Estimates, from a fitted model

# ML-estimated band gap [electron-volts]; ML-estimated Debye characteristic temperature [K]; ML-estimated highest zone-centre phonon frequency [cm⁻¹]; ML-estimated room-temperature thermal conductivity [W/(m K)]
Dy$_{4}$S$_{4}$Se$_{4}$Ti: 0.43 260 340 0.88
Ce$_{3}$O$_{7}$Re: 1.30 370 720 2.45
In2Te2.46Se0.54: 1.08 160 200 0.88
CrO$_{6}$Sm$_{3}$: 3.02 430 650 2.59
HgO$_{4}$SnZn: 2.60 310 690 3.16
Ba$_{0.9}$Mn$_{0.1}$Sn$_{2}$As$_{2}$: 0.43 210 210 1.20
Li0.96Zn0.04Ge1.95Ga0.05N3: 3.80 630 860 18.2
Sr2Zn(BO3)2 (space group C2/m): 5.64 410 1300 2.21
BiFe$_{2}$NaO$_{5}$: 1.79 370 680 3.20
Sn$_{3}$WO$_{5.76}$H$_{0.24}$: 2.41 200 1100 1.99
NaTe2AsH4O6 (space group P2/c): 3.34 260 2200 0.94
EuHfKSe$_{4}$: 1.06 170 240 0.99
Ag$_{3}$LiTe$_{4}$Ti: 1.36 150 320 0.76
Br$_{9}$Cs$_{4}$EuI$_{3}$Pb$_{3}$: 2.06 110 160 0.285
BCl$_{2}$CsS$_{3}$Zn$_{2}$: 4.99 190 950 1.08
Ag$_{2.7}$Na$_{0.3}$AsO$_{4}$: 2.17 220 830 0.97
P$_{0.8}$As$_{1.2}$O$_{3}$: 4.53 260 1100 2.62
Cu$_{0.32}$Bi$_{2}$Se$_{2.88}$O$_{0.12}$: 0.63 160 250 0.59
GaSbSe$_{9}$Y$_{4}$ (space group Aea2): 1.51 240 270 0.69
LiFeP$_{1.98}$As$_{0.02}$O$_{7}$: 2.60 540 1200 4.12
Ba$_{3}$Sn$_{1.5}$Bi$_{1.5}$Se$_{8}$: 1.33 190 230 0.471
KMo$_{2}$O$_{13}$V$_{3}$: 1.50 380 1000 1.88
Br$_{8}$NiSb$_{2}$: 2.15 130 250 0.56
Mn$_{0.9}$Zn$_{0.1}$SiN$_{2}$: 3.70 680 970 12.0
Bi$_{0.3}$Dy$_{0.7}$VO$_{4}$ (space group I4$_{1}$/amd): 2.90 370 910 3.35
Ba3Ho2(PO4)4: 6.99 380 1100 1.69
La3SCl3O6: 5.93 320 1000 1.93
B$_{3}$KO$_{7}$Si: 7.41 600 1400 3.83
Bi0.99La0.01ScO3: 3.03 370 670 1.79
Li$_{0.87}$Zn$_{0.1}$Ge$_{1.9}$Ga$_{0.13}$N$_{3}$: 3.68 620 860 15.2
TaFeNi2O6: 2.18 510 770 5.2
Nd$_{7}$S$_{21}$Tm$_{3}$Zr$_{3}$: 1.47 300 370 1.00